Estimated by a model fitted to DFT

| Formula | Symmetry | System | Functional | Remark | Result |
|---|---|---|---|---|---|
| o-HfO2 | Pca21 | W occupying one Hf site paired with a single Na interstitial at nearest-neighbour distance | ML-HSE06 | - | binding energy (positive if they attract) (W_Hf(+2) + Na_i(+1) → W_Hf–Na_i(+3)) -0.02 eV |
| 4H-SiC | P63mc | Sc on C's site next to Sc on Si's site | surrogate HSE06 | shallow levels aren't counted | transition level above valence band (+1/0) 1.03 eV |
| silicon | - | Co on Si moving with a neighbouring V_Si with charge 0 | estimated r2SCAN | - | migration energy 1.21 eV |